# Machine-learning estimates for known or invented materials (not first-principles results)

| compound | symmetry | method | bulk modulus [GPa] |
|---|---|---|---|
| Au₄CuY₅ | P4/mmm | ML-DFT-r2SCAN | 90 |
| Ti₁₈Zr₂CaN₁₆O₉ | P2/c | ML-DFT-r2SCAN | 190 |
| Sn₂Ag₅ScSrBa | R-3m | ML-DFT-r2SCAN | 52 |
| K2Ge2O3 | Pmmn | ML-r2SCAN+rVV10 | 29.9 |
| Mg₂Al₄Fe₃CoGeIr | I4/mmm | ML-DFT-r2SCAN | 114 |
| MgTiV2Rh2F18 | C2/c | ML-DFT-r2SCAN | 45.2 |
| Ba4Ca3MgP4Cl4 | R3m | ML-r2SCAN+rVV10 | 37.7 |
| TiInLa₂S₆ | P2₁/c | ML-DFT-r2SCAN | 77 |
| Nb2V5Ga3Ni9S32 | R3m | ML-r2SCAN+rVV10 | 57 |
| CdZn2Si3As6 | I4mm | ML-DFT-r2SCAN | 72 |
| NpPaCs₂S₄ | P2/m | ML-r2SCAN+rVV10 | 48.5 |
| Ge₆Te₄Se₂N₃ | Pmm2 | ML-r2SCAN+rVV10 | 38.7 |
| Y₂Ga₂GeBi₂Ru | Cmcm | ML-r2SCAN+rVV10 | 79 |
| Ir₃RhV₃HfGeSb₃ | R3m | ML-DFT-r2SCAN | 172 |
| Al₃Tm₈Y₄Se₆ | Cmcm | ML-DFT-r2SCAN | 74 |
| Hf₃Sc₄O₁₂ | P1 | ML-r2SCAN+rVV10 | 200 |
| ZnBe₁₂Mg₃Se₁₆ | P-43m | ML-DFT-r2SCAN | 71 |
| Pt3Cu3Zn2 | Pmmm | ML-DFT-r2SCAN | 192 |
| Ba₂Ge₂Te | I-42d | ML-r2SCAN+rVV10 | 30.6 |
| NbNaRbKTe₄ | C2/m | ML-r2SCAN+rVV10 | 14.6 |
| Ti4AlSnN2 | P-6m2 | ML-DFT-r2SCAN | 161 |
| Sr₃CN₃ | P6₃/m | ML-DFT-r2SCAN | 55 |
| BiRh₃Mg₂ | P-3m1 | ML-DFT-r2SCAN | 141 |
| La₃AsTe₃ | R3c | ML-r2SCAN+rVV10 | 57 |
| Bi₃LiS₅ | P-1 | ML-r2SCAN+rVV10 | 39.9 |
| Ni₉CuFeZn₅ | Pmmn | ML-DFT-r2SCAN | 178 |
| CoSrF₅ | P2₁/c | ML-r2SCAN+U | 60 |
| RuNbLi₂C₂N₂ | P6₃/mmc | ML-DFT-r2SCAN | 176 |
| Np9In5Ni3Pd10 | Pmmm | ML-DFT-r2SCAN | 95 |
| TaFe3CoRh | F-43m | ML-DFT-r2SCAN | 206 |
| Sn₄GaLi₁₁H₃ | Immm | ML-DFT-r2SCAN | 34.2 |
| Te₃Mn₂Mo | P4/mmm | ML-DFT-r2SCAN | 28.1 |